To the reader: each result here is what a machine-learned model estimates the named functional would give, not a calculation or measurement. Some random noise has been added.

If ML-predicted r²SCAN is used for a single Zn interstitial at the interface of GdSi on Ge (001) (remark: an idealized interface), the resulting segregation energy is -2.72 eV.
ML-predicted HSE predicts the pair binding energy for neutral pair from neutral constituents (isolated defects minus complex) for Na on Ge's site next to interstitial O in diamond-cubic Ge (Fd-3m) to be about 2.0 eV.
In the case of an interface holding 0.80 ML of H between TiAl (101) and delafossite-type PtCoO2 (01-12) (remark: not checked against measurements), the relaxed separation work from ML-predicted r²SCAN is 1.5 J m-2.
For a cobalt interstitial defect adjacent to a vanadium interstitial defect in baddeleyite (O2Zr), the pairing energy (neutral defects, > 0 is attractive) at the ML-predicted HSE level of theory is 0.1 eV.
For a system consisting of Bi on a host lattice site at an interface site in the CuAl/Si (110) stack (remark: an idealized interface), the ML-predicted r²SCAN segregation energy is -1.4 eV.
For the relaxed work of separation of a layer of CuAu (101) on a substrate of Co2Si-type Ni2Si (210) with an amount of F equivalent to 2/3 ML sandwiched between them (remark: not checked against measurements), ML-predicted r²SCAN yields about 0.5 J m-2.
According to ML-predicted HSE, the binding energy of the added interstitial for the vacancy-dopant cluster MgV in diamond-cubic Ge (Fd$\bar{3}$m, No. 227) after capturing Cr at an interstitial site (remark: all defects neutral) equals 2.2 eV.
Result for the C_S–Fe_i center in 2H-S2W (P6_3/mmc), ML-predicted HSE level, pairing energy for neutral pair from neutral constituents (positive = bound): 2.3 eV.
